Machine-learning estimates, not calculations

formula & functional & remark & work of separation W$_{sep}$ [J/m^2] \\
\hline
Fd-3m Mg2GeO4(110) on F-43m CdS(110) & ML-estimated r²SCAN+rVV10 & - & 1.36 \\
film of TbMg(110) on Cu$_{3}$Sn(100) & ML-estimated r²SCAN+rVV10 & - & 2.27 \\
film of dinickel silicide (100) on copper(I) chloride (110) & ML-estimated r²SCAN+rVV10 & this method failed a lab check: work of separation & 1.5 \\
Pm-3n V3Si(100) on Pm-3m TiRe(100) & ML-estimated r²SCAN+rVV10 & - & 5.61 \\